# Approximate values from a learned model

* CaSi<sub>6</sub>N<sub>8</sub> [Imm2], (110) surface plane, from the bulk band edges: ML-r²SCAN conduction band minimum below the vacuum level 1.42 eV
* MgBe<sub>2</sub>S<sub>3</sub> [R3m]: ML-r2SCAN+rVV10 C<sub>11</sub> 142 GPa